Mg2RhZn6 (space group P-3m1) by ML-r2SCAN => ρ_0λ along the best axis 12.2 ×10⁻¹⁶ Ω m²
GaSc2Ge (space group Amm2) by ML-r2SCAN => ρ_0λ along the best axis 8.7 ×10⁻¹⁶ Ω m²
La2Mn4Ge3As (space group P-4m2) by ML-r2SCAN => ρ_0λ along the best axis 34.0 ×10⁻¹⁶ Ω m²
Mo6Co5Cr5Nb6As2 (space group Immm) by ML-r2SCAN => ρ_0λ along the best axis 20.8 ×10⁻¹⁶ Ω m²
Ga18Al8Mn3Mg2Sm6 (space group Amm2) by ML-r2SCAN => ρ_0λ along the best axis 30.0 ×10⁻¹⁶ Ω m²
La6Si2AsTe3 (space group C2/m) by ML-r2SCAN+rVV10 => ρ_0λ along the best axis 39.3 ×10⁻¹⁶ Ω m²
ZrPdCu (space group P63/mmc) by ML-r2SCAN => ρ_0λ along the best axis 9.2 ×10⁻¹⁶ Ω m²
Tl2Cu5Te5 (space group Cmcm) by ML-r2SCAN+rVV10 => ρ_0λ along the best axis 24.3 ×10⁻¹⁶ Ω m²
Ga21Rh10Ho4 (space group C2/m) by ML-r2SCAN => ρ_0λ along the best axis 11.2 ×10⁻¹⁶ Ω m²
Pt2IrMg4 (space group R-3m) by ML-r2SCAN => ρ_0λ along the best axis 15.0 ×10⁻¹⁶ Ω m²
La3NiTeRh (space group P2/c) by ML-r2SCAN => ρ_0λ along the best axis 26.0 ×10⁻¹⁶ Ω m²
Bi3PbS6 (space group Cmc21) by ML-r2SCAN+rVV10 => ρ_0λ along the best axis 42.9 ×10⁻¹⁶ Ω m²